Surrogate-model predictions

* rhombohedral Bi₃Se₄(0001)/tetragonal copper aluminum ditelluride (110) interface: ML-r²SCAN+rVV10 (remark: this method failed a lab check: work of separation) W_sep 0.46 J m⁻²
* cubic YPt₂(110)/orthorhombic ZrPtGe(100) interface: ML-r²SCAN+rVV10 W_sep 3.98 J m⁻²
* Pnma NiGe(001) on Fm-3m LaTe(100): ML-r²SCAN+rVV10 W_sep 1.62 J m⁻²
* cubic ZrIr₃(100)/tetragonal platinum manganese (101) interface: ML-r²SCAN+rVV10 W_sep 4.75 J m⁻²
* R-3c InF3(01-12) on Fm-3m BaF2(111): ML-r²SCAN+rVV10 W_sep 1.01 J m⁻²
* Pnma Pd3B(001) on Pm-3m VIr3(100): ML-r²SCAN+rVV10 W_sep 4.49 J m⁻²
* Pt₃Sn(111)/scheelite-type lead tungstate (001): ML-r²SCAN+rVV10 (remark: this method failed a lab check: a work of adhesion's change between two substrates) W_sep 0.71 J m⁻²
* I4/mmm Pa(101) on I-42d CdGeAs2(100): ML-r²SCAN+rVV10 (remark: this method failed a lab check: work of separation) W_sep 2.68 J m⁻²
* I4/mcm Ta5Si3(211) on Pm-3m YbHg(110): ML-r²SCAN+rVV10 W_sep 2.34 J m⁻²
* tetragonal Ti₃Ge(101)/tetragonal molybdenum dioxide (101) interface: ML-r²SCAN+rVV10 W_sep 3.97 J m⁻²
* tungsten(100) (Im-3m)/cubic TmTl(111) interface: ML-r²SCAN+rVV10 W_sep 3.21 J m⁻²
* Pm-3n V3Ge(100) on Pm-3m Ca3SnO(100): ML-r²SCAN+rVV10 (remark: this method failed a lab check: work of separation) W_sep 1.57 J m⁻²
* I4/mcm W2B(211) on P4/nmm LaOCl(001): ML-r²SCAN+rVV10 (remark: this method failed a lab check: work of separation) W_sep 0.71 J m⁻²
* Fm-3m YPo(100) on Cmcm TaB(010): ML-r²SCAN+rVV10 W_sep 2.48 J m⁻²
* P63/mmc Nb4AlC3(0001) on P42/mnm RuO2(110): ML-r²SCAN+rVV10 W_sep 4.48 J m⁻²
* tetragonal V₃S(101)/tetragonal pentamolybdenum trisilicide (110) interface: ML-r²SCAN+rVV10 W_sep 3.8 J m⁻²